Output of a DFT surrogate for possibly hypothetical materials:

According to ML-r2SCAN, Ba4TaNbW2N10 (No. 1) has an electronic part of the relative permittivity (εel) of 6.61.
According to ML-r2SCAN+U and PBEsol+U, Fe3V2P6O24Te (No. 1) has an electronic part of the relative permittivity (εel) of 4.08.
According to ML-r2SCAN, K2TeS2 (No. 36) has an ε_elec from r2SCAN of 5.51.
According to ML-HSE06, ZrP2O6F2 (No. 14) has an electronic part of the relative permittivity (εel) of 2.55.